1. BiAg2K4Sb (Amm2, No. 38): ML-r2SCAN+rVV10 hole DOS effective mass 3.8 m₀
2. P2O3 (Fdd2, No. 43), Cu interstitial (Cu_i): ML-hybrid DFT (HSE06) (remark: further charges may be stable) transition level ε(+1/0) measured down from the CBM 1.9 eV